Surrogate-model predictions

1. L12 HfIr3(110) with a tetragonal NbTe4(110) overlayer: ML-estimated r²SCAN+rVV10 work of separation (WoS) 2.4 J/m^2
2. cubic LaPb3(100) with a cubic AuZn(100) overlayer: ML-estimated r²SCAN+rVV10 work of separation (WoS) 2 J/m^2
3. hexagonal TiSe(10-10) with a cubic TiC(100) overlayer: ML-estimated r²SCAN+rVV10 work of separation (WoS) 1 J/m^2
4. Fm-3m LaMg3(111) on R-3c Al2O3(0001): ML-estimated r²SCAN+rVV10 (remark: this method failed a lab check: work of separation) work of separation (WoS) 2.1 J/m^2
5. Fm-3m Au(111) on P21/m PbTi3O7(101): ML-estimated r²SCAN+rVV10 (remark: this method failed a lab check: work of separation) work of separation (WoS) 0.6 J/m^2
6. D022 NbGa3(001) with a cubic LaMg(100) overlayer: ML-estimated r²SCAN+rVV10 work of separation (WoS) 2.7 J/m^2
7. Pm-3m YbIn(100) on Im-3m Fe(100): ML-estimated r²SCAN+rVV10 work of separation (WoS) 2.4 J/m^2
8. rhombohedral InSe(0001) with a cubic K2SnCl6(110) overlayer: ML-estimated r²SCAN+rVV10 work of separation (WoS) 0.1 J/m^2
9. In(101) on top of rutile-type OsO2(101): ML-estimated r²SCAN+rVV10 (remark: this method has passed no lab check, and failed one on pairs that react) interfacial cleavage energy 1.4 J/m^2
10. Fm-3m Co(100) on Fm-3m TiN(100): ML-estimated r²SCAN+rVV10 work of separation (WoS) 2.6 J/m^2
11. hexagonal Pd2Si(11-21) with a hexagonal HfB2(0001) overlayer: ML-estimated r²SCAN+rVV10 work of separation (WoS) 4.3 J/m^2
12. tetragonal CuInS2(110) with a tetragonal Si3Ge(112) [diamond structure (110)] overlayer: ML-estimated r²SCAN+rVV10 work of separation (WoS) 2 J/m^2